Learned estimates of DFT results for materials that may not exist.

Ca3Ga3SbC2O14 (P321); ML-r²SCAN shifted to the HSE06 gap; estimated onset above band gap: 0.31 eV
C2H12Cl4N4O2OsS2 (P-4); ML-r²SCAN+rVV10 shifted to the HSE06 gap; birefringence at long wavelengths: 0.11